At the ML-r2SCAN meta-GGA level, monoclinic AuPd<sub>8</sub>Te<sub>2</sub> (space group C2/m) shows a shear modulus G of 28.9 GPa.